These calculated values have been blurred a little, so none is exact

approximate HSE06 run on baddeleyite-type HfO2, Ca occupying one Hf site and the In-on-Hf substitution side by side (remark: the host may rearrange around Ca_Hf–In_Hf(-1)) finished: -1/-3 level relative to the VBM = 1.45 eV
approximate HSE06 run on diamond (C), one S atom in place of a host C atom immediately neighbouring Mg on the C sublattice finished: E(+1/0) − E_VBM = 1.36 eV
approximate HSE06 run on 4H-SiC, Si on the C sublattice adjacent to substitutional Cl on the C site finished: ε(+2/+1) above the valence band maximum = 2.08 eV
approximate HSE06 run on cubic BN, nearest-neighbour pair of the H_i defect and the B monovacancy finished: ε(+1/0) referenced to the valence band edge = -0.18 eV
approximate HSE06 run on α-GaN, Cd-on-Ga substitution directly beside P on the N sublattice (remark: Cd_Ga–P_N can rearrange into a lower defect) finished: 0/-1 thermodynamic level (from VBM) = 0.92 eV
approximate HSE06 run on wurtzite AlN, N monovacancy directly beside the C-on-N substitution finished: -1/-2 level, VBM-referenced = 4.87 eV